# Machine-learning estimates for real and hypothetical materials

Cs2LaNb2O7Cl [No. 123]
functional: ML-r²SCAN
remark: without LO-TO splitting
highest zone-center phonon frequency: 897 cm⁻¹

NaBiTe2 [P1]
functional: ML-HSEsol
remark: without LO-TO splitting
highest zone-center phonon frequency: 157 cm⁻¹

RaMg(AsO4)2 [No. 12]
functional: ML-r2SCAN+U
remark: without LO-TO splitting
highest zone-center phonon frequency: 961 cm⁻¹

MgCoGe [No. 129]
functional: ML-r²SCAN
remark: without LO-TO splitting
highest zone-center phonon frequency: 300 cm⁻¹